# Predictions of a model fitted to DFT for real and hypothetical materials

Q: What does ML-r²SCAN+rVV10 with HSE06 band edges give for hafnium substituting for bismuth in Bi₂Se₃ (P2₁/c) (in the growth that favours it most) (remark: further charges may be stable)?
A: The defect formation energy at mid-gap is 0.6 eV.

Task: estimate the ML-r²SCAN+U and HSE06 result for BaIn2O3 (P6322).
Answer: static relative permittivity 12